These calculated values have been blurred a little, so none is exact

Crystal  Symmetry  Case  Functional  Remark  Result
monoclinic HfO2  P21/c  Si replacing a Hf atom next to an extra, interstitial F atom  approximate HSE06  Si_Hf–F_i(+2) can rearrange into a lower defect; Si_Hf–F_i can rearrange into a lower defect; the host may rearrange around Si_Hf–F_i(+2); F_i(+1) can rearrange into a lower defect; F_i can rearrange into a lower defect  binding energy for Si_Hf(+1) + F_i(+1) → Si_Hf–F_i(+2) 0.08 eV
zinc-blende GaAs  -  Ga_As-Ga_As pair  approximate HSE06  -  reaction energy gain for Ga_As(0) + Ga_As(+1) → Ga_As–Ga_As(+1) 0.96 eV
cubic diamond (C)  -  first-neighbour pair formed by one Sn atom in place of a host C atom and a single Be atom replacing C  approximate HSE06  -  complex binding energy for total charge +1 5.9 eV
periclase (MgO)  -  B on Mg's site next to Ga on Mg's site  approximate HSE06  B_Mg–Ga_Mg(-3) has rearranged away from the named sites; the host may rearrange around B_Mg–Ga_Mg(-3); some electrons of B_Mg–Ga_Mg(-3) may be the host's own; some electrons of B_Mg(-2) may be the host's own  defect-pair binding energy for B_Mg(-2) + Ga_Mg(-1) → B_Mg–Ga_Mg(-3) 1.24 eV
bixbyite In2O3  -  one Ga atom in place of a host In atom next to the Ga-on-In substitution  approximate HSE06  -  complex binding energy with E_F at the conduction band's bottom -0.51 eV
orthorhombic Si2N2O  -  N at an O site beside N at an O site  approximate HSE06  -  binding energy (positive if they attract) (N_O(-1) + N_O(-1) → N_O–N_O(-2)) -0.81 eV
4H-SiC  -  V_Si defect paired with interstitial F at nearest-neighbour distance  approximate HSE06  v_Si–F_i can rearrange into a lower defect; v_Si can rearrange into a lower defect  neutral binding energy 5.36 eV
h-BN  P63/mmc  B on N's site next to B on N's site  approximate HSE06  B_N(+1) may not be converged  binding energy (Fermi level at the valence band's top) 3.33 eV